Estimates for ideal, clean interfaces

Q: What does ML-r2SCAN+rVV10 give for P63/mmc Dy(10-10) on Pm-3m NiAl(110)?
A: The separation work is 2.62 J m-2.

Task: estimate the ML-r2SCAN+rVV10 result for a film of orthorhombic CoGe2(110) on orthorhombic BaSiO3(001) (remark: this method failed a lab check: work of separation).
Answer: separation work 0.88 J m-2

Task: estimate the ML-r2SCAN+rVV10 result for the Au(001)/aluminium diboride-type YB2(10−11) interface (remark: this method has passed no lab check, and failed one on pairs that react).
Answer: ideal work of separation (W_sep) 2.85 J m-2

Task: estimate the ML-r2SCAN+rVV10 result for P63/mcm Y5Ge3(0001) on P-6m2 NbN(10-10).
Answer: separation work 2.29 J m-2

Task: estimate the ML-r2SCAN+rVV10 result for Cu(001) on WSi2(101) (molybdenum disilicide structure) (remark: this method has passed no lab check, and failed one on pairs that react).
Answer: ideal work of separation (W_sep) 3.23 J m-2

Task: estimate the ML-r2SCAN+rVV10 result for a film of tetragonal Pd4Se(100) on hexagonal Ru(10-10).
Answer: separation work 4.13 J m-2

Q: What does ML-r2SCAN+rVV10 give for Fm-3m KCl(100) on P63/mmc SrAgP(10-12)?
A: The separation work is 0.46 J m-2.

Q: What does ML-r2SCAN+rVV10 give for Fm-3m Pt(100) on R3m KBrO3(11-20) (remark: this method failed a lab check: work of separation)?
A: The separation work is 0.74 J m-2.

Task: estimate the ML-r2SCAN+rVV10 result for V(110) on Al-ended Ti2AlN(0001) (211 MAX structure) (remark: this method has passed no lab check, and failed one on pairs that react).
Answer: ideal work of separation (W_sep) 4 J m-2

Task: estimate the ML-r2SCAN+rVV10 result for Pd(001) on HfO2(001) (baddeleyite structure) (remark: this method failed a lab check: a work of adhesion's change between two substrates).
Answer: ideal work of separation (W_sep) 1.45 J m-2

Task: estimate the ML-r2SCAN+rVV10 result for a film of cubic HoTl(100) on scheelite-type CaZnF4(001) (remark: this method failed a lab check: work of separation).
Answer: separation work 2.27 J m-2

Task: estimate the ML-r2SCAN+rVV10 result for a film of hexagonal Hf(0001) on trigonal SrMg2As2(0001) (remark: this method failed a lab check: work of separation).
Answer: separation work 1.55 J m-2